These notes report only estimates from a machine-learned model of what the named methods would give, not calculations or measurements. Some random noise has been added.

Method: ML-r²SCAN+rVV10; property: relaxed separation work; structure: a film of palladium(111) on tetragonal zirconia-type zirconia(101) with carbon impurities at 4.4e14 cm⁻² at the interface (remark: this method failed a lab check: a work of adhesion's change between two substrates); value: about 1.5 J/m^2.
The short answer is that the ML-r²SCAN interfacial work of separation (both surfaces relaxed, impurity retained by the one that binds it more strongly) for the platinum(001)/potassium chloride (110) interface with 6.5 atoms of oxygen per square nanometre (remark: not checked against measurements) is 0.4 J/m^2.
Checked the ML-r²SCAN+rVV10 relaxed work of separation (cost per unit area of detaching the film, with the impurity on the more favourable face) for an overlayer of tin(100) on Hf-terminated hafnium diboride (0001) with 0.80 ML of sulfur at the buried interface (remark: this method has passed no lab check, and failed one on pairs that react) and got 0.7 J/m^2.
The value we adopt for the ML-r²SCAN+rVV10 work of separation (relaxed separated slabs minus the joined interface, per unit area, with the impurity on its preferred side) of an overlayer of copper(111) on Ta-terminated ditantalum nitride (0001) with boron impurities at 2.8e14 cm⁻² at the buried interface (remark: this method has passed no lab check, and failed one on pairs that react) is 4.3 J/m^2.
For the relaxed adhesion energy (work per area to split the interface, minimized over which surface keeps the impurity) for silver(111) on Ti-terminated Ti2AlC(0001) with 3.1 boron atoms per square nanometre between them (remark: this method has passed no lab check, and failed one on pairs that react), the ML-r²SCAN+rVV10 value is about 3.10 J/m^2.
As for substitutional arsenic located at the silicon(111)/vanadium nitride boundary (remark: an idealized interface), the best-site segregation energy (interface minus semiconductor interior) with ML-r²SCAN comes out at -0.6 eV.
The table lists the ML-r²SCAN segregation energy (best interface site versus semiconductor bulk, negative values favour pile-up) for the tantalum interstitial at the interface of lithium on SiGe(001) (remark: an idealized interface) as -1.85 eV.
For Pd at an interstitial site next to B on the Si site (Pd_{i}–B_{Si}) in zinc blende SiGe (#216, atomically ordered alloy), we find the ML-HSE06 binding energy (positive if they attract) (between neutral defects) to be 0.9 eV.
The predicted binding energy for neutral defects (positive if bound) for C on O's site next to H on O's site in Cu2O (Pn-3m), using ML-HSE06, is 0.44 eV.
Method: ML-r²SCAN+rVV10; property: relaxed separation work (lower of the values for leaving the impurity on the film or on the substrate); structure: sodium chloride (001) covered first with chlorine at a coverage of 0.17 ML and then with titanium nitride (001) (remark: this method failed a lab check: a work of adhesion's change between two substrates); value: 0.5 J/m^2.
